Surrogate-model predictions for real and hypothetical materials.

ML-r²SCAN predicts that Sr2CaRh4V3 [P-4m2] has a √⟨v_F²⟩ of 2.23 ×10⁵ m/s.

ML-r²SCAN with HSE06 band edges gives the Mg_{Tl} defect in NaLaTl4S8 [Fddd] (defect formation energy minimized over growth conditions) (remark: further charges may be stable) an E_f(q = 0, E_F = E_VBM) of 1.19 eV.